Estimated by a model fitted to DFT

Q: What does ML-predicted r2SCAN+rVV10 give for R-3m Sb(0001) on Pm-3m PdCu3(100)?
A: The work of separation is 1.66 J/m2.